Calculated results with some random noise added

β-trisilicon tetranitride (P63/m, No. 176), Mg_Si defect by approximate HSE06 => E(-1/-2) - E_VBM 1.49 eV
4H-carborundum (P63mc, No. 186), Be_Si-Be_Si by approximate HSE06 (remark: Be_Si–Be_Si can rearrange into a lower defect) => E(-2/-3) - E_VBM 1.75 eV
monoclinic hafnium(IV) oxide, Al_Hf-V_O by approximate HSE06 => E(+2/+1) - E_VBM 0.37 eV
corundum (aluminum(III) oxide), Mg_Al-Y_Al by approximate HSE06 => E(0/-1) - E_VBM 1.47 eV